Estimates from a network trained on simulations for possibly hypothetical materials.

Q: What does ML-r2SCAN give for Be2N2Sc3 (space group P21/m)?
A: The width of hyperbolic range is 0.000 eV.

Task: estimate the ML-HSE06+SOC result for Al0.75Ga0.25As/AlP on InP(110).
Answer: predicted second layer's gap 1.58 eV